Estimates for ideal, clean interfaces

Formula, Theory, Remark, Work of separation per unit area [J m-2]
ZnO (0001)B (P6₃mc) deposited on BP (111)B (F-43m), ML-predicted r2SCAN+rVV10, -, 2.1
MoO₂ (001) (P4₂/mnm) deposited on Ti₅Se₄ (110) (I4/m), ML-predicted r2SCAN+rVV10, -, 1.5
CdTe (111)B (F-43m) deposited on PbI₂ (0001) (P6₃mc), ML-predicted r2SCAN+rVV10, -, 0.2
PtSi (101) (Pnma) deposited on NbB (111) (Cmcm), ML-predicted r2SCAN+rVV10, -, 3.6
Ti₃O (10-10) (P-31c) deposited on TaB₂ (0001) (P6/mmm), ML-predicted r2SCAN+rVV10, -, 4.6
PtCoO₂ (0001) (R-3m) deposited on Sc₄C₃ (100) (I-43d), ML-predicted r2SCAN+rVV10, this method failed a lab check: work of separation, 4.3
LiGa (111) (Fd-3m) deposited on AlSb (111)A (F-43m), ML-predicted r2SCAN+rVV10, this method failed a lab check: work of separation, 1.3
P-3m1 Ni2In3(10-10) on I41md TaP(001), ML-predicted r2SCAN+rVV10, -, 3.7